Surrogate-model predictions

Within ML-r2SCAN+rVV10, a film of orthorhombic NaAlF4(010) on bixbyite Dy2O3(110) is found to have a work of separation of 1.4 J/m².

a film of cubic YP(100) on cubic TiIr3(110) was studied in ML-r2SCAN+rVV10, where its work of separation equals 3.3 J/m².

Within ML-r2SCAN+rVV10, a film of antiferroelectric PbZrO3(001) on cubic GaSb(100) is found to have a work of separation of 1.1 J/m².

a film of orthorhombic Nb3B4(001) on cubic AgCl(110) was studied in ML-r2SCAN+rVV10 (remark: this method failed a lab check: work of separation), where its work of separation equals 2 J/m².

Within ML-r2SCAN+rVV10, a film of orthorhombic VB(111) on cubic CoGa(110) is found to have a work of separation of 3.8 J/m².

P6222 NbGe2(0001) on F-43m BAs(110) was studied in ML-r2SCAN+rVV10 (remark: this method failed a lab check: work of separation), where its work of separation equals 1.9 J/m².

Within ML-r2SCAN+rVV10, Fm-3m HoAs(100) on R-3m NaInSe2(10-14) (remark: this method failed a lab check: work of separation) is found to have a work of separation of 1.1 J/m².

Ba(110) on TaN(10−11) (ε-TaN structure) was studied in ML-r2SCAN+rVV10 (remark: this method has passed no lab check, and failed one on pairs that react), where its work of separation equals 1.9 J/m².